According to ML-r2SCAN+rVV10 with HSE06 band edges, Rh(111) on Li3PO4(110) (lithiophosphate structure) has a φ_Bn of 4.88 eV.
According to ML-r2SCAN+rVV10 with HSE06 band edges, Ni(111) on BaF2(110) (fluorite structure) has a φ_Bn of 3.72 eV.
According to ML-r2SCAN+rVV10 with HSE06 band edges, the Ir (001)/Li3PO4 (110) (lithiophosphate structure) interface has a φ_Bn of 4.92 eV.
According to ML-r2SCAN+rVV10 with HSE06 band edges, the CuZn (110)/TiO2 (101) (anatase structure) interface has a φ_Bn of 0.16 eV.